Mg2Si5O12 (P21)
functional: ML-r2SCAN
electronic part of the relative permittivity (εel): 2.28

KAuH3 (I4/mmm)
functional: ML-r2SCAN
electronic dielectric permittivity εel (r2SCAN meta-GGA): 5.62

monoclinic LaNiPoO6 (P2, No. 3)
functional: ML-r2SCAN+U and HSE06
electronic part of the relative permittivity (εel): 4.95

hexagonal Ca2CuMg2P3 (P6_3/mmc, No. 194)
functional: ML-r2SCAN
electronic part of the relative permittivity (εel): 8.3

triclinic KTlNb4As2S20 (P1, No. 1)
functional: ML-HSEsol
electronic part of the relative permittivity (εel): 5.70

Mg5PO6 (C2/m)
functional: ML-r2SCAN+U and HSE06
electronic part of the relative permittivity (εel): 3.28

monoclinic magnesium metasilicate (C2/c, No. 15)
functional: ML-r2SCAN
electronic part of the relative permittivity (εel): 2.70

monoclinic CaInF5 (C2/c, No. 15)
functional: ML-r2SCAN+U and HSE06
electronic part of the relative permittivity (εel): 1.98